Rough figures, taken from calculations and perturbed at random

{"formula": "alpha-aluminum oxide", "sg": "R-3c", "case": "defect pair of Ca at the Al position and Ga at the Al position", "xc": "approximate hybrid DFT (HSE06)", "acceptor ionization energy (-/0) [eV]": 1.06}